I4/mmm Ba2Cu3(SSi)2 -> ML-estimated lattice constant a: 4.388 Å
Hf2MgCl10 -> ML-estimated room-temperature thermal conductivity: 0.103 W/(m K)
RbNd(WO4)2 (C2/c) -> ML-estimated room-temperature thermal conductivity: 2.69 W/(m K)
B4N (R-3m) -> ML-estimated highest zone-centre phonon frequency: 170 meV
Ca2MnO3(AsO4) -> ML-estimated band gap: 1.80 eV
Pt0.95Mg0.05 (Fm-3m) -> ML-estimated elastic constant C11: 321 GPa
YH7C2SO8 (P-1) -> ML-estimated band gap: 4.75 eV
Ti0.9Ta0.1C -> ML-estimated elastic modulus: 401 gigapascals
Sr1.8Ca0.2NiWO6 -> ML-estimated band gap: 3.18 eV
BaH6Cl2O3 -> ML-estimated room-temperature thermal conductivity: 1.29 W/(m K)
Tl2.96Na0.04VSe4 (I-43m) -> ML-estimated room-temperature thermal conductivity: 0.345 W/(m K)
Cr2TlN -> ML-estimated shear modulus: 57 GPa